- BaRh2SnRu [P4/mmm]: ML-r2SCAN transport spin polarization 20 %
- Cd2Zn3CaS3O3 [Amm2, orthorhombic]: ML-r2SCAN Young's modulus 76 GPa
- plutonium(IV) fluoride [Fmmm, orthorhombic]: ML-r2SCAN+rVV10 mean vibrational frequency 255 cm-1
- Ag3Pd4Sb2 [C2/m, monoclinic]: ML-r2SCAN average interband ε₂ between 800 and 2500 nm 32.3